These calculated values have been blurred a little, so none is exact

* rutile titanium(IV) oxide, beryllium interstitial migration, q=+2: approximate r2SCAN meta-GGA barrier to migration in the [0 0 1] direction 0.8 eV
* GaAs (F-43m), Sn migration by the vacancy mechanism, zinc-blende, on Ga's site, paired with a vacancy of Ga, charge -2: approximate r2SCAN meta-GGA ΔE_m for 3D migration 2.47 eV
* 3C-carborundum, V_C-mediated O_C diffusion, q=+2: approximate HSE06 hybrid DFT ΔE_m for 3D migration 5.28 eV
* wurtzite beryllium monoxide, platinum interstitial migration, q=0: approximate r2SCAN meta-GGA migration barrier in the (0 0 1) plane 1.68 eV
* HfO2 (Pca21), Be migration by the interstitial mechanism, polar orthorhombic, charge +2: approximate r2SCAN meta-GGA barrier to migration in the [0 0 1] direction 0.62 eV
* ZrO2 (P21/c), In migration by the vacancy mechanism, monoclinic, on Zr's site, paired with a vacancy of Zr, charge -5: approximate HSE06 hybrid DFT (remark: The guest and the vacancy have formal charges of one sign, so they may repel, and be kept together only by the definition) barrier to migration in the [0 0 1] direction 2.15 eV
* gallium monophosphide, boron interstitial migration, q=+1: approximate r2SCAN meta-GGA ΔE_m for 3D migration 0.92 eV
* InP (F-43m), Hf migration by the interstitial mechanism, zinc-blende, charge +2: approximate HSE06 hybrid DFT ΔE_m for 3D migration 1.28 eV